Estimated by a model fitted to DFT

* hexagonal Mg(101̄1)/orthorhombic PtGe₂(010) interface: surrogate r2SCAN+rVV10 ideal work of separation (W_sep) 1.9 J m⁻²
* cubic ScPd₃(110)/cubic SrTiO₃(110) interface: surrogate r2SCAN+rVV10 (remark: this method failed a lab check: work of separation) ideal work of separation (W_sep) 1.91 J m⁻²
* α-Pt₂Si(112)/orthorhombic Sc₂Te₃(001) interface: surrogate r2SCAN+rVV10 (remark: this method failed a lab check: work of separation) ideal work of separation (W_sep) 1.42 J m⁻²
* Pm-3m SrTiO3(100) on R-3m B6O(0001): surrogate r2SCAN+rVV10 ideal work of separation (W_sep) 2.22 J m⁻²
* cubic PdCu₃(110)/orthorhombic YF₃(010) interface: surrogate r2SCAN+rVV10 (remark: this method failed a lab check: work of separation) ideal work of separation (W_sep) 0.51 J m⁻²
* bcc Nb(110)/α2-Ti₃Al(101̄0) interface: surrogate r2SCAN+rVV10 ideal work of separation (W_sep) 4.08 J m⁻²
* P63/mmc Zr3Al3C5(0001) on Fm-3m Cs2TeBr6(111): surrogate r2SCAN+rVV10 (remark: this method failed a lab check: work of separation) ideal work of separation (W_sep) 1.36 J m⁻²
* fcc Au(110)/cation-ordered rock-salt Li₃NbO₄(100) interface: surrogate r2SCAN+rVV10 (remark: this method failed a lab check: work of separation) ideal work of separation (W_sep) 0.63 J m⁻²
* orthorhombic Ni₂Ge(101)/antifluorite Mg₂Si(111) interface: surrogate r2SCAN+rVV10 (remark: this method failed a lab check: work of separation) ideal work of separation (W_sep) 1.91 J m⁻²
* cubic Mo₃Si(100)/cubic Ar(100) interface: surrogate r2SCAN+rVV10 (remark: this method failed a lab check: work of separation) ideal work of separation (W_sep) 0.2 J m⁻²
* trigonal PtSe₂(0001)/fcc Pt(100) interface: surrogate r2SCAN+rVV10 ideal work of separation (W_sep) 1.85 J m⁻²
* P63/mmc Ru(10-10) on Cmcm ScGe2(021): surrogate r2SCAN+rVV10 ideal work of separation (W_sep) 3.88 J m⁻²